Surrogate-model predictions

Task: estimate the estimated r2SCAN+rVV10 result for the SrSn2As2(0001) [R-3m]/LaGa2(0001) [P6/mmm] interface.
Answer: work of separation 1.72 J/m²

Task: estimate the estimated r2SCAN+rVV10 result for the SrSn(010) [Cmcm]/Co2B(211) [I4/mcm] interface.
Answer: work of separation 1.84 J/m²

Task: estimate the estimated r2SCAN+rVV10 result for the Pb(100) [Fm-3m]/HfB12(100) [Fm-3m] interface.
Answer: work of separation 1.75 J/m²

Task: estimate the estimated r2SCAN+rVV10 result for Cr(110)/zinc blende-type BN(110) (remark: this method failed its lab check).
Answer: work of separation 3.18 J/m²

Task: estimate the estimated r2SCAN+rVV10 result for the Nb3B4(001) [Immm]/BaMg2As2(0001) [P-3m1] interface (remark: this method failed a lab check: work of separation).
Answer: work of separation 1.94 J/m²

Task: estimate the estimated r2SCAN+rVV10 result for the Ru(0001) [P63/mmc]/PrH2(111) [Fm-3m] interface.
Answer: work of separation 2.94 J/m²

Q: What does estimated r2SCAN+rVV10 give for Pt(111)/BeAl2O4(101) (remark: this method failed a lab check: a work of adhesion's change between two substrates)?
A: The work of separation is 1.43 J/m².

Task: estimate the estimated r2SCAN+rVV10 result for the Ti2AlC(0001) [P63/mmc]/LiPd(0001) [P-6m2] interface.
Answer: work of separation 4.49 J/m²

Q: What does estimated r2SCAN+rVV10 give for the VRh3(110) [Pm-3m]/TiSb2(101) [I4/mcm] interface?
A: The work of separation is 3.56 J/m².

Q: What does estimated r2SCAN+rVV10 give for the TiSi2(111) [Fddd]/Ag(100) [Fm-3m] interface?
A: The work of separation is 1.84 J/m².

Q: What does estimated r2SCAN+rVV10 give for R-3m MoB2(01-12) on Pmn21 Cu3AsS4(010) (remark: this method failed a lab check: work of separation)?
A: The work of separation is 2.51 J/m².

Q: What does estimated r2SCAN+rVV10 give for the V3B2(201) [P4/mbm]/ScF3(100) [Pm-3m] interface (remark: this method failed a lab check: work of separation)?
A: The work of separation is 1.08 J/m².

Q: What does estimated r2SCAN+rVV10 give for the TiAl(001) [P4/mmm]/Mo2C(111) [Pbcn] interface?
A: The work of separation is 4.83 J/m².

Q: What does estimated r2SCAN+rVV10 give for CuAu(101)/Nb-terminated Nb2AlC(0001) (remark: this method has passed no lab check, and failed one on pairs that react)?
A: The work of separation is 4.01 J/m².

Task: estimate the estimated r2SCAN+rVV10 result for Pd(111)/TaB(101) (remark: this method has passed no lab check, and failed one on pairs that react).
Answer: work of separation 4.61 J/m²

Task: estimate the estimated r2SCAN+rVV10 result for the Cu3Au(111) [Pm-3m]/Pr(0001) [P63/mmc] interface.
Answer: work of separation 2.66 J/m²

Q: What does estimated r2SCAN+rVV10 give for the MnIr(112) [P4/mmm]/ThN(111) [Fm-3m] interface?
A: The work of separation is 3.67 J/m².

Q: What does estimated r2SCAN+rVV10 give for the Co(0001) [P63/mmc]/YPd3(100) [Pm-3m] interface?
A: The work of separation is 3.22 J/m².

Task: estimate the estimated r2SCAN+rVV10 result for the ZnSb2O6(100) [P42/mnm]/BaHBr(001) [P4/nmm] interface.
Answer: work of separation 0.73 J/m²

Q: What does estimated r2SCAN+rVV10 give for the NbN(100) [Fm-3m]/KAlF4(001) [P4/mbm] interface (remark: this method failed a lab check: work of separation)?
A: The work of separation is 0.22 J/m².

Task: estimate the estimated r2SCAN+rVV10 result for the Ti5Si4(101) [P41212]/RuSb2(101) [Pnnm] interface (remark: this method failed a lab check: work of separation).
Answer: work of separation 2.76 J/m²

Q: What does estimated r2SCAN+rVV10 give for Pm-3m AuZn(100) on P-31m CdAs2O6(10-12) (remark: this method failed a lab check: work of separation)?
A: The work of separation is 2.01 J/m².

Task: estimate the estimated r2SCAN+rVV10 result for the DyH2(111) [Fm-3m]/MnPt(101) [P4/mmm] interface.
Answer: work of separation 2.36 J/m²

Q: What does estimated r2SCAN+rVV10 give for the Co2MnGe(100) [Fm-3m]/Mo2B(211) [I4/mcm] interface?
A: The work of separation is 4.93 J/m².

Q: What does estimated r2SCAN+rVV10 give for the Os(10-10) [P63/mmc]/HfB12(100) [Fm-3m] interface?
A: The work of separation is 5.01 J/m².

Q: What does estimated r2SCAN+rVV10 give for the CuS(0001) [P63/mmc]/Rh(110) [Fm-3m] interface?
A: The work of separation is 2.75 J/m².

Q: What does estimated r2SCAN+rVV10 give for the HfTe2(0001) [P-3m1]/Gd3BiO3(20-1) [C2/m] interface (remark: this method failed a lab check: work of separation)?
A: The work of separation is 0.8 J/m².

Q: What does estimated r2SCAN+rVV10 give for the Hf(0001) [P63/mmc]/ZrTe2(0001) [P-3m1] interface?
A: The work of separation is 1.72 J/m².

Q: What does estimated r2SCAN+rVV10 give for the Ta2B(211) [I4/mcm]/HoS(100) [Fm-3m] interface?
A: The work of separation is 2.17 J/m².

Q: What does estimated r2SCAN+rVV10 give for RuAl(110)/C-terminated Ti3AlC(001) (remark: this method has passed no lab check, and failed one on pairs that react)?
A: The work of separation is 4.12 J/m².

Task: estimate the estimated r2SCAN+rVV10 result for P4/mmm BaNb4O6(001) on P63/mmc BaNiO3(11-20) (remark: this method failed a lab check: work of separation).
Answer: work of separation 2.22 J/m²

Task: estimate the estimated r2SCAN+rVV10 result for P63/mmc Zr(10-10) on P4/nmm LaSF(001) (remark: this method failed a lab check: work of separation).
Answer: work of separation 1.84 J/m²